Output of a DFT surrogate for possibly hypothetical materials.

orthorhombic KCuO2 (010) covered by tetragonal ZnSnAs2 (110)
functional: ML-r²SCAN+rVV10 with HSE06 band edges
valence-band offset (film minus the substrate): 0.52 eV

F-43m CuBr(110) on I4/mmm Cs2HgO2(001), fit 2
functional: ML-r²SCAN+rVV10 with HSE06 band edges
valence-band offset (film minus the substrate): -1.26 eV

γ-AgI (110) covered by rhombohedral Ba3As2O8 (01-12)
functional: ML-r²SCAN+rVV10 with HSE06 band edges
valence-band offset (film minus the substrate): -1.87 eV

I4/mmm Bi2O2Se(112) on P-4m2 Ga2AsP(112) [zincblende (110)], fit 4
functional: ML-r²SCAN+rVV10 with HSE06 band edges
valence-band offset (film minus the substrate): -0.80 eV

P3221 SiO2(10-11) on Pm-3m TlCl(110)
functional: ML-r²SCAN+rVV10 with HSE06 band edges
valence-band offset (film minus the substrate): -2.66 eV

tetragonal Ba2OTe (001) covered by tetragonal ZrO2 (001)
functional: ML-r²SCAN+rVV10 with HSE06 band edges
valence-band offset (film minus the substrate): -3.55 eV

R-3 CaPdF6(01-12) on R-3m Sr2NBr(10-14)
functional: ML-r²SCAN+rVV10 with HSE06 band edges
valence-band offset (film minus the substrate): -3.00 eV

half-Heusler TmNiSb (100) covered by trigonal ZrSe2 (0001)
functional: ML-r²SCAN+rVV10 with HSE06 band edges
remark: 4f levels left out
valence-band offset (film minus the substrate): -0.53 eV

Fm-3m CsF(100) on R-3m SrZrN2(10-14)
functional: ML-r²SCAN+rVV10 with HSE06 band edges
valence-band offset (film minus the substrate): -5.22 eV

tetragonal ZrO2 (101) covered by hexagonal AlN (10-10)
functional: ML-r²SCAN+rVV10 with HSE06 band edges
valence-band offset (film minus the substrate): 1.53 eV

monoclinic InTaO4 (010) covered by zinc-blende AlSb (110)
functional: ML-r²SCAN+rVV10 with HSE06 band edges
valence-band offset (film minus the substrate): 3.60 eV

orthorhombic Gd3NbO7 (100) covered by hexagonal WS2 (0001)
functional: ML-r²SCAN+rVV10 with HSE06 band edges
remark: 4f levels left out
valence-band offset (film minus the substrate): 0.19 eV

orthorhombic LiC (101) covered by α-BiTaO4 (010), fit 2
functional: ML-r²SCAN+rVV10 with HSE06 band edges
valence-band offset (film minus the substrate): 0.20 eV

tetragonal CdZnTe2 (100) [zincblende (110)] covered by orthorhombic P2O5 (100)
functional: ML-r²SCAN+rVV10 with HSE06 band edges
valence-band offset (film minus the substrate): -5.90 eV

cubic GaSb (110) covered by trigonal Ge2Sb2Te5 (0001)
functional: ML-r²SCAN+rVV10 with HSE06 band edges
valence-band offset (film minus the substrate): -0.19 eV

cubic Ge (111) covered by monoclinic Zn2V2O7 (110)
functional: ML-r²SCAN+rVV10 with HSE06 band edges
valence-band offset (film minus the substrate): -3.03 eV

rhombohedral AgScO2 (0001) covered by tetragonal CuAlS2 (103)
functional: ML-r²SCAN+rVV10 with HSE06 band edges
valence-band offset (film minus the substrate): 0.23 eV

triclinic Bi4O7 (010) covered by orthorhombic SrBi2Ta2O9 (100)
functional: ML-r²SCAN+rVV10 with HSE06 band edges
valence-band offset (film minus the substrate): -1.22 eV

cubic ZnS (110) covered by hexagonal AlN (10-10), fit 2
functional: ML-r²SCAN+rVV10 with HSE06 band edges
valence-band offset (film minus the substrate): -0.96 eV

cubic Si (111) covered by X1-La2SiO5 (100)
functional: ML-r²SCAN+rVV10 with HSE06 band edges
valence-band offset (film minus the substrate): -3.18 eV

Fm-3m NaF(100) on Pnma SrTa2O6(100), fit 2
functional: ML-r²SCAN+rVV10 with HSE06 band edges
valence-band offset (film minus the substrate): -1.67 eV

tetragonal CdZnTe2 (001) [zincblende (100)] covered by InSe (0001) (P63/mmc)
functional: ML-r²SCAN+rVV10 with HSE06 band edges
valence-band offset (film minus the substrate): -1.02 eV

hexagonal CdS (10-10) covered by orthorhombic AlO2H (100)
functional: ML-r²SCAN+rVV10 with HSE06 band edges
valence-band offset (film minus the substrate): -1.93 eV

cubic Li2Se (110) covered by rhombohedral NaBiO3 (0001)
functional: ML-r²SCAN+rVV10 with HSE06 band edges
valence-band offset (film minus the substrate): -2.52 eV

rhombohedral GeSb2Te4 (0001) covered by hexagonal BaAgP (10-12), fit 2
functional: ML-r²SCAN+rVV10 with HSE06 band edges
valence-band offset (film minus the substrate): 0.42 eV

perovskite ErCrO3 (110) covered by monoclinic In6S7 (100)
functional: ML-r²SCAN+rVV10 with HSE06 band edges
remark: 4f levels left out
valence-band offset (film minus the substrate): 1.88 eV

cubic BaF2 (111) covered by cubic CuI (111)B
functional: ML-r²SCAN+rVV10 with HSE06 band edges
valence-band offset (film minus the substrate): 4.21 eV

rhombohedral CsICl2 (12-32) covered by tetragonal MgF2 (100)
functional: ML-r²SCAN+rVV10 with HSE06 band edges
valence-band offset (film minus the substrate): -4.32 eV

antifluorite Be2C (111) covered by trigonal MgCl2 (0001)
functional: ML-r²SCAN+rVV10 with HSE06 band edges
valence-band offset (film minus the substrate): -5.40 eV

P-3m1 La2O2S(0001) on Fd-3m ZnFe2O4(100)
functional: ML-r²SCAN+rVV10 with HSE06 band edges
valence-band offset (film minus the substrate): 0.49 eV

F-43m YNiBi(110) on Cmcm CaSO4(100)
functional: ML-r²SCAN+rVV10 with HSE06 band edges
valence-band offset (film minus the substrate): 5.41 eV

Pna21 MgSiN2(010) on R-3m CuRhO2(01-12)
functional: ML-r²SCAN+rVV10 with HSE06 band edges
valence-band offset (film minus the substrate): -1.06 eV